melt-quenched amorphous Se71Sc19S6Si4 by an ML model of a learned potential -> density 3.90 g/cm³
amorphous Ti51Se49 oxynitride with 38% N by an ML model of a learned potential -> density 4.31 g/cm³